Read every value below as a machine-learned estimate of what the stated method would give, not as a calculation or measurement. Some random noise has been added.

The pair stabilization energy (energy saved by combining two neutral defects into a neutral complex) obtained with estimated HSE06 for the nearest-neighbour pair of Si substituting for O and one Co atom in place of a host Sn atom in rutile SnO2 is 1.65 eV.
Result for a single S interstitial and a single Co interstitial in adjacent positions in the ZrO2 lattice, estimated HSE06 level, binding energy (separated minus paired, all defects neutral): 2.9 eV.
Estimated HSE06 defect binding energy (pair and separate parts all uncharged, positive means bound) for interstitial Li in the first coordination shell of F on the O sublattice in rutile SnO2: 0.2 eV.
We consider the nearest-neighbour configuration of the Se_C substitutional defect and a single Ta interstitial in 3C-SiC, for which the estimated HSE06 binding energy (energy released when two neutral defects form a neutral pair) is -0.01 eV.
